Values estimated by a neural network (not simulated directly).

| Compound | Method | Remark | Hole barrier [eV] |
|---|---|---|---|
| C2/m TaTe2(20-1) on Pm-3m ScF3(100) | ML-r²SCAN+rVV10 with HSE06 band edges | this method failed a lab check | 6.81 |
| R-3m PtCoO2(0001) on P-43m Cu3NbSe4(100) | ML-r²SCAN+rVV10 with HSE06 band edges | this method failed a lab check | 1.34 |
| I4/mmm HfH2(101) on Pnma SrZrO3(010) | ML-r²SCAN+rVV10 with HSE06 band edges | this method failed a lab check | 4.29 |
| LaVO₄(001) with a Pb(100) overlayer | ML-r²SCAN+rVV10 with HSE06 band edges | this method failed a lab check | 4.41 |
| Li₂Se(111) with a WSi₂(001) overlayer, lattice match 2 | ML-r²SCAN+rVV10 with HSE06 band edges | this method failed a lab check | 1.68 |
| Cmcm SrSn(010) on P63mc InN(11-20) | ML-r²SCAN+rVV10 with HSE06 band edges | this method failed a lab check | 1.49 |
| Ag₂ZnSnS₄(103) with an In(101) overlayer | ML-r²SCAN+rVV10 with HSE06 band edges | this method failed a lab check | 0.97 |
| Pm-3m VTc(100) on I-42d ZnGeP2(001), fit 3 | ML-r²SCAN+rVV10 with HSE06 band edges | this method failed a lab check | 0.66 |
| Cs₂ZrCl₆(100) with a Mo(100) overlayer | ML-r²SCAN+rVV10 with HSE06 band edges | this method failed a lab check | 4.21 |
| MnPS₃(001) with a TaAs(001) overlayer | ML-r²SCAN+rVV10 with HSE06 band edges | this method failed a lab check | 1.64 |
| MgO(100) with a Pa(101) overlayer | ML-r²SCAN+rVV10 with HSE06 band edges | this method failed a lab check | 4.58 |
| TlBr(110) with a NbP(001) overlayer | ML-r²SCAN+rVV10 with HSE06 band edges | this method failed a lab check | 1.74 |
| Bi₂SiO₅(100) with a RhTe(10-10) overlayer | ML-r²SCAN+rVV10 with HSE06 band edges | this method failed a lab check | 2.68 |
| Bi₂Se₃O₁₀(110) with an Al(110) overlayer | ML-r²SCAN+rVV10 with HSE06 band edges | this method failed a lab check | 3.69 |
| ZnF₂(110) with a Rh₂P(111) overlayer | ML-r²SCAN+rVV10 with HSE06 band edges | this method failed a lab check | 4.69 |
| Pm-3m YMg(110) on Fm-3m CaS(100), fit 2 | ML-r²SCAN+rVV10 with HSE06 band edges | this method failed a lab check | 3.10 |
| MgO(100) with a ScAs(100) overlayer, lattice match 2 | ML-r²SCAN+rVV10 with HSE06 band edges | this method failed a lab check | 3.19 |
| P6/mmm LaGa2(10-12) on R-3 ZnTiO3(10-14) | ML-r²SCAN+rVV10 with HSE06 band edges | this method failed a lab check | 4.06 |
| Bi₂O₃(10-1) with a PtGe₂(110) overlayer | ML-r²SCAN+rVV10 with HSE06 band edges | this method failed a lab check | 2.16 |
| ScAlO₃(100) with a ThSe(100) overlayer | ML-r²SCAN+rVV10 with HSE06 band edges | this method failed a lab check | 5.00 |
| AlGaN₂(010) [wurtzite (10-10)] with a ZrRh₃(110) overlayer | ML-r²SCAN+rVV10 with HSE06 band edges | this method failed a lab check | 2.15 |
| ZnSiO₃(010) with a HfC(100) overlayer | ML-r²SCAN+rVV10 with HSE06 band edges | this method failed a lab check | 3.94 |
| monoclinic HfO₂(10-1) with a PtSe₂(0001) overlayer, lattice match 2 | ML-r²SCAN+rVV10 with HSE06 band edges | this method failed a lab check | 2.36 |
| AlGaN₂(010) [wurtzite (10-10)] with a TiW(100) [bcc (100)] overlayer, lattice match 2 | ML-r²SCAN+rVV10 with HSE06 band edges | this method failed a lab check | 2.70 |
| Ca₂SnO₄(010) with a Ti₂InN(0001) overlayer | ML-r²SCAN+rVV10 with HSE06 band edges | this method failed a lab check | 3.79 |
| Bi₄Si₃O₁₂(110) with a MgPd(100) overlayer, lattice match 2 | ML-r²SCAN+rVV10 with HSE06 band edges | this method failed a lab check | 3.15 |
| RbNdSe₂(0001) with a TaC(100) overlayer | ML-r²SCAN+rVV10 with HSE06 band edges | this method failed a lab check; 4f levels left out | 0.01 |
| P63/mmc Ru(10-10) on C2/m As2Te3(100) | ML-r²SCAN+rVV10 with HSE06 band edges | this method failed a lab check | 0.41 |
| SiO₂(100) [I-42d] with an Ag(111) overlayer, lattice match 2 | ML-r²SCAN+rVV10 with HSE06 band edges | this method failed a lab check | 4.31 |
| InGaN₂(100) [wurtzite (11-20)] with a Hf₅Te₄(100) overlayer | ML-r²SCAN+rVV10 with HSE06 band edges | this method failed a lab check | 1.72 |
| CoAl₂O₄(100) with an α-W(110) overlayer | ML-r²SCAN+rVV10 with HSE06 band edges | this method failed a lab check | 2.49 |
| Sb₂S₃(100) with an YPt₂(110) overlayer | ML-r²SCAN+rVV10 with HSE06 band edges | this method failed a lab check | 1.10 |